At the ML-hybrid DFT (HSE06) level, silicon incorporated on the nitrogen sublattice in Ba3P6O6N8 (P-3, No. 147) (remark: further charges may be stable) shows a transition level above valence band (0/-1) of 3.1 eV.

According to ML-DD-RSH-CAM, tin incorporated on the vanadium sublattice in Pb3V3K4IO18 (P3, No. 143) (remark: further charges may be stable) has a transition level above valence band (0/-1) of 2.6 eV.